Learned estimates of DFT results for possibly hypothetical materials

Y3Ru (P4/mmm) by ML-PBEsol → phonon-limited resistivity at 300 K 39.1 μΩ cm
Pd(001)/corundum-structured Al2O3(0001) by ML-r2SCAN+rVV10 with HSE06 band edges → electron barrier 5.66 eV
Co14Ga15N (P4) by ML-r2SCAN → plasma frequency 2.69 eV
La4Ag3Ga (Pmm2, No. 25) by ML-r2SCAN → bulk modulus 50.9 GPa
a-AlSiTaON (26.8 at.% Al, 11.4 at.% Si, 2.4 at.% Ta, 40.4 at.% O and 19 at.% N) by ML-HSE06 (remark: a learned potential made the glass) → predicted gap with tail states 4.08 eV
Lu2Sc2GdAl3O12 (P-1, No. 2) by ML-HSE06 (remark: without LO-TO splitting) → highest zone-center phonon 766 cm⁻¹
a-Fe-B-O (10 at.% B and 8 at.% O, balance Fe) by ML-r2SCAN (remark: a learned potential made the glass) → formation energy -0.07 eV/atom
In0.3125Ga0.6875As0.25Sb0.75/In0.8125Al0.1875As0.9375Sb0.0625 on InP(110) by ML-HSE06 + SOC (remark: this method failed a lab check) → hole barrier from the first layer into the second 0.67 eV
amorphous Y53Si47 oxide by ML-HSE06 (remark: a learned potential made the glass) → predicted gap with tail states 5.64 eV
amorphous In56Te44 oxide by ML-r2SCAN+rVV10 (remark: a learned potential made the glass) → Young's modulus 68 GPa
Zr4H5C2N9O2 (P1) by ML-r2SCAN → static dielectric constant 12.3
Fm-3m TiN(100) on F-43m ZnSe(110) by ML-r2SCAN+rVV10 with HSE06 band edges (remark: this method failed a lab check) → electron barrier 0.47 eV
Ga2SiTe (I-42d, No. 122) by ML-HSEsol → predicted band gap 1.39 eV
CsRbCa2Si3O9 (C2/c, No. 15) by ML-r2SCAN → electron effective mass 0.46 electron masses
amorphous silicon zinc oxide (Zn/(Si+Zn) = 0.47) by ML-r2SCAN (remark: a learned potential made the glass) → formation energy -2.53 eV/atom
amorphous Ge38Zr25Ba20Ti17 oxide by ML-r2SCAN+rVV10 (remark: a learned potential made the glass) → formation energy -2.80 eV/atom
ScNiPdPt (P1, No. 1) by ML-r2SCAN → bulk modulus 173 GPa
LaRh2Ge2 (I4/mmm, No. 139), (105)-oriented surface by ML-r2SCAN → surface energy 1.24 J/m²
double-layer MnAs2Te4 by ML-r2SCAN+rVV10 (remark: this method failed a lab check) → work of separation 0.332 J/m²
BiCaSnTaO6 (F-43m, No. 216) by an ML model of a calculation of effective masses (r2SCAN on HSE06's structure, without spin-orbit coupling) → mean hole mass 0.92 mₑ
a-Ge-Se-Si-Te (37 at.% Se, 16 at.% Si and 6 at.% Te, balance Ge) by ML-r2SCAN with HSE06's shift (remark: a learned potential made the glass; this method failed a lab check) → predicted Tauc gap 0.84 eV
Yb9Co12Cu6Si2As4 (Cmcm, No. 63) by ML-r2SCAN → predicted band gap 0.00 eV
CuZn(110)/LaGaO3(120) by ML-r2SCAN+rVV10 (remark: this method failed a lab check) → work of separation 1.01 J/m²
AgNbO3 (R3c, No. 161) by ML-r2SCAN+rVV10, quasi-harmonic to first order → mean linear thermal expansion at 300 K by r2SCAN 8.2 10⁻⁶/K